Estimates, from a fitted model

# ML-estimated Debye temperature [K]
EuY3CdAu9 = 171
Gd₂Lu = 177
LaCu₄Sb = 274
SrAu₂Ga₂ = 183
CoMo₃Pt₃ = 380
K₃BrO₃ (I4cm) = 239
Mn₂WS₄ = 282
NaB₆ = 889
Bi₃N = 148
Te₃As₇ = 219
Yb₃Pt = 136
Ta₀.₉₈Zr₀.₀₂ = 256
TlLuAu₄ = 152
Li₂Ir₂O₇ = 418
CdAs₄ = 215
LaPdBi₂ = 175
TbNbZr = 201
PrInPb = 188
Zr2Ni0.7Ru0.3 = 215
Ca₂Yb₂In₃Os₂ = 199
Be₃Bi₁.₉₉O₀.₀₁ = 227
LaSrZnO4 (I4/mmm) = 392
Ca2ScTcO6 (P21/c) = 559
MnHgTe₂ = 145